ML-PBEsol predicts that MgMn₄Al₂Ge₁₀ (space group P1, triclinic) has a ρ(300 K) of 144 uOhm cm.
ML-r2SCAN predicts that Ta4CoNi (space group I422) has a ρ(300 K) of 63 uOhm cm.
ML-r2SCAN predicts that SrAu₉Al₄ (space group I4/mcm, tetragonal) has a ρ(300 K) of 29.6 uOhm cm.
ML-PBEsol gives IrV₂O₇ (space group P-1, triclinic) a ρ(300 K) of 80 uOhm cm.